Estimated by a model fitted to DFT

Crystal, Method, Remark, Work of separation [J/m²]
TiC(100)/Ag3AsS3(11-20) stack, ML-estimated r2SCAN+rVV10, this method failed a lab check: work of separation, 1.02
P-6m2 WC(11-20) on Pm-3m FeCo(110), ML-estimated r2SCAN+rVV10, -, 4.36
Co2FeAl(111)/YF3(101) stack, ML-estimated r2SCAN+rVV10, this method failed a lab check: work of separation, 0.67
SrPd5(10-10)/SiC(100) (F-43m) stack, ML-estimated r2SCAN+rVV10, this method failed a lab check: work of separation, 4.77
PrN(100)/LaAsTe(001) stack, ML-estimated r2SCAN+rVV10, -, 0.81
NiAl(110) on IrO2(100) (rutile structure), ML-estimated r2SCAN+rVV10, "this method has passed no lab check, and failed one on pairs that react", 3.32
cubic ZnS(110)/SnSe2(0001) stack, ML-estimated r2SCAN+rVV10, -, 0.21
AuSn(0001)/NiSb(10-11) stack, ML-estimated r2SCAN+rVV10, -, 2.14
CsBr(110)/ScTaO4(110) stack, ML-estimated r2SCAN+rVV10, -, 0.42
P-3m1 AgScSe2(10-12) on Pnma BaCl2(001), ML-estimated r2SCAN+rVV10, -, 0.52
anatase-type TiO2(001)–Sb(0001) interface, ML-estimated r2SCAN+rVV10, this method failed a lab check: a work of adhesion's change between two substrates, 0.33
Nb3Sn(110)/VH2(110) stack, ML-estimated r2SCAN+rVV10, -, 4.4